Values estimated by a neural network for known or invented materials

1. amorphous Al0.5Sn0.5O1.5N0.17 on Si: ML-r2SCAN with hybrid band edges (remark: a learned potential made the glass; this method failed a lab check) conduction band offset (barrier for electrons) -0.50 eV
2. GaN/a-Y0.9Ti0.1O1.55 interface: ML-r2SCAN with hybrid band edges (remark: a learned potential made the glass; this method failed a lab check) conduction band offset (barrier for electrons) 1.46 eV
3. Si/a-Si0.6Zr0.4O1.71N0.19 interface: ML-r2SCAN with hybrid band edges (remark: a learned potential made the glass; this method failed a lab check) conduction band offset (barrier for electrons) 1.75 eV
4. GaN/a-Al0.7Sr0.3O0.82N0.35 interface: ML-r2SCAN with hybrid band edges (remark: a learned potential made the glass; this method failed a lab check) conduction band offset (barrier for electrons) 1.68 eV